Estimates, from a fitted model

Update: TaZn2O3 ML-estimated energy gap is 2.59 electron-volts. Update: ZnCuSF ML-estimated energy gap is 3.73 electron-volts. Update: TiBW₄N₄ ML-estimated Young's modulus is 497 GPa. Update: SmInSb₂ ML-estimated enthalpy of formation is -0.63 eV/atom.